Surrogate-model predictions

## hexagonal Zn (0001)/orthorhombic InVO4 (010) stack
surrogate r2SCAN+rVV10 results
remark: this method failed a lab check: work of separation
work of separation (WoS): 0.8 J m-2

## orthorhombic Sc2Se3 (001)/cubic Sr3BiN (110) stack
surrogate r2SCAN+rVV10 results
work of separation (WoS): 1.6 J m-2

## film of Sr (111) on V-terminated SrVO3 (001)
surrogate r2SCAN+rVV10 results
remark: this method has passed no lab check, and failed one on pairs that react
interfacial cleavage energy: 2.3 J m-2

## hexagonal NdGa2 (10-12)/SnSe (010) [Cmcm] stack
surrogate r2SCAN+rVV10 results
remark: this method failed a lab check: work of separation
work of separation (WoS): 1.4 J m-2

## tetragonal HfH2 (112)/rhombohedral KLaTe2 (10-14) stack
surrogate r2SCAN+rVV10 results
remark: this method failed a lab check: work of separation
work of separation (WoS): 1.2 J m-2

## F-43m LuNiSb(110) on P42/mnm TiO2(110)
surrogate r2SCAN+rVV10 results
work of separation (WoS): 1.7 J m-2

## hexagonal Co (0001)/cubic YH2 (110) stack
surrogate r2SCAN+rVV10 results
work of separation (WoS): 2.1 J m-2

## cubic Au (100)/cubic AlSb (111)A stack
surrogate r2SCAN+rVV10 results
remark: this method failed a lab check: work of separation
work of separation (WoS): 1.8 J m-2

## P63/mcm Hf5Si3(0001) on Fm-3m NdS(100)
surrogate r2SCAN+rVV10 results
work of separation (WoS): 1.9 J m-2

## Sr(001) on C-ended WC(0001) (tungsten carbide structure)
surrogate r2SCAN+rVV10 results
remark: this method has passed no lab check, and failed one on pairs that react
interfacial cleavage energy: 3.1 J m-2

## P63/mmc Ti(10-11) on I41md NbAs(103)
surrogate r2SCAN+rVV10 results
work of separation (WoS): 4 J m-2

## cubic RuTe2 (110)/cubic ZnS (110) stack
surrogate r2SCAN+rVV10 results
work of separation (WoS): 0.7 J m-2

## P4/nmm HfSiS(001) on P42/n Zr3Si(100)
surrogate r2SCAN+rVV10 results
work of separation (WoS): 1.8 J m-2

## hexagonal Ti (0001)/orthorhombic HfGe2 (021) stack
surrogate r2SCAN+rVV10 results
work of separation (WoS): 3.7 J m-2

## hexagonal ZrNi3 (0001)/cubic Ni (111) stack
surrogate r2SCAN+rVV10 results
work of separation (WoS): 4.3 J m-2

## cubic Au (100)/cubic PdAs2 (110) stack
surrogate r2SCAN+rVV10 results
work of separation (WoS): 1.8 J m-2

## hexagonal SrAg5 (0001)/rhombohedral MgTiO3 (0001) stack
surrogate r2SCAN+rVV10 results
remark: this method failed a lab check: work of separation
work of separation (WoS): 1.2 J m-2

## tetragonal MoO2 (100)/orthorhombic BaPdS2 (110) stack
surrogate r2SCAN+rVV10 results
remark: this method failed a lab check: work of separation
work of separation (WoS): 0.6 J m-2

## tetragonal Ti5Se4 (110)/tetragonal K2HgO2 (001) stack
surrogate r2SCAN+rVV10 results
remark: this method failed a lab check: work of separation
work of separation (WoS): 0.3 J m-2

## cubic Fe (110)/tetragonal MnPd (001) stack
surrogate r2SCAN+rVV10 results
work of separation (WoS): 4.6 J m-2

## cubic ZrRu (100)/rhombohedral AlF3 (01-12) stack
surrogate r2SCAN+rVV10 results
remark: this method failed a lab check: work of separation
work of separation (WoS): 1.3 J m-2

## cubic Cu (110)/rhombohedral BaTiO3 (11-20) stack
surrogate r2SCAN+rVV10 results
remark: this method failed a lab check: work of separation
work of separation (WoS): 1 J m-2

## TiSi2 (021) [Cmcm]/monoclinic ZrS3 (001) stack
surrogate r2SCAN+rVV10 results
remark: this method failed a lab check: work of separation
work of separation (WoS): 0.8 J m-2

## Pm-3n Nb3Au(110) on Pnma GdAlO3(001)
surrogate r2SCAN+rVV10 results
remark: this method failed a lab check: work of separation
work of separation (WoS): 2.4 J m-2

## tetragonal Ta2Si (112)/rhombohedral Bi2GeTe4 (0001) stack
surrogate r2SCAN+rVV10 results
remark: this method failed a lab check: work of separation
work of separation (WoS): 2 J m-2

## cubic Co2MnSn (111)/cubic InP (111)A stack
surrogate r2SCAN+rVV10 results
remark: this method failed a lab check: work of separation
work of separation (WoS): 2.9 J m-2

## Pnma TiSi(110) on F-43m YNiSb(110)
surrogate r2SCAN+rVV10 results
remark: this method failed a lab check: work of separation
work of separation (WoS): 2.1 J m-2

## W (110) [Im-3m]/rhombohedral B6O (0001) stack
surrogate r2SCAN+rVV10 results
remark: this method failed a lab check: work of separation
work of separation (WoS): 4.1 J m-2

## trigonal SiTe2 (01-11)/tetragonal BaO2 (001) stack
surrogate r2SCAN+rVV10 results
remark: this method failed a lab check: work of separation
work of separation (WoS): 0.3 J m-2

## Fd-3m LiZn(100) on P42/mnm V8N(100)
surrogate r2SCAN+rVV10 results
work of separation (WoS): 2.7 J m-2

## film of Ga (010) on corundum-type In2O3 (0001)
surrogate r2SCAN+rVV10 results
remark: this method failed a lab check: a work of adhesion's change between two substrates
interfacial cleavage energy: 1.7 J m-2

## film of Li (110) on Nb2O5 (100)
surrogate r2SCAN+rVV10 results
remark: this method failed a lab check: a work of adhesion's change between two substrates
interfacial cleavage energy: 2.3 J m-2